## B₀.₅₂Si₀.₂₅In₀.₂₃Ox glass
ML-r2SCAN with HSE06's shift results
remark: a learned potential made the glass; this method failed a lab check
estimated Tauc gap: 4.76 eV

## Tl4CeY3S8 (R-3m)
ML-r2SCAN results
high-frequency dielectric constant: 6.41